These calculated values have been blurred a little, so none is exact

Q: What does approximate HSE06 give for the 1NN complex of a single Cu interstitial with a single Ge atom replacing Si in α-quartz SiO2 (remark: the host may rearrange around Ge_Si–Cu_i(-1); the host may rearrange around Cu_i(-1))?
A: The complex binding energy for total charge -1 is 2.32 eV.

Q: What does approximate HSE06 give for substitutional S on the N site adjacent to an interstitial N atom in wurtzite AlN (remark: the host may rearrange around S_N–N_i(+2))?
A: The complex binding energy for total charge +2 is -1.64 eV.

Task: estimate the approximate HSE06 result for P substituting for C and As at a site normally held by C side by side in C in Fd-3m (remark: As_C–P_C(0) has rearranged away from the named sites; the host may rearrange around As_C–P_C(0)).
Answer: transition level above valence band (+2/0) 2.63 eV

Q: What does approximate HSE06 give for magnesium substituting for indium paired with silicon in place of one indium atom in cubic In2O3?
A: The binding energy (positive if they attract) (Mg_In(0) + Si_In(+1) → Mg_In–Si_In(+1)) is 0.9 eV.